Estimates from a network trained on simulations for known or invented materials (not first-principles results).

Crystal & Symmetry & Method & Interband part of Im ε(ω) at a photon energy of 0.75 eV \\
\hline
Nd$_2$PdSi$_3$ & P6/mmm, no. 191 & ML-r²SCAN & 15.6 \\
Y4IrAu3 & P4/mmm & ML-r²SCAN & 33.2 \\
LaRu$_4$Ta$_4$ & P4$_2$/nmc, no. 137 & ML-r²SCAN & 43.9 \\
Sn$_5$Sb$_5$Te$_9$I & P$\bar{4}$2m, no. 111 & ML-r2SCAN+rVV10 & 27.6 \\
Th$_3$In$_6$Ga$_{18}$Ru$_3$Rh$_4$ & Cmmm, no. 65 & ML-r²SCAN & 38.0 \\
SrPdAgAu & I-4m2 & ML-r²SCAN & 21.6 \\
Be$_4$Al$_2$B$_3$Rh$_{12}$C$_2$ & Pmm2, no. 25 & ML-r²SCAN & 32.0 \\
SrY$_3$Ag$_{15}$Pt$_9$Au$_2$ & Pmc2$_1$, no. 26 & ML-r²SCAN & 48.2 \\
SmFeGa$_2$ & Cmcm, no. 63 & ML-r²SCAN & 33.4 \\
Be6Al2Zn2C3N3 & Fmmm & ML-r²SCAN & 2.84 \\
WBi4Rh & F-43m & ML-r²SCAN & 43.6 \\
MgP$_2$Ru$_2$CuZn$_2$ & P$\bar{4}$m2, no. 115 & ML-r²SCAN & 26.8 \\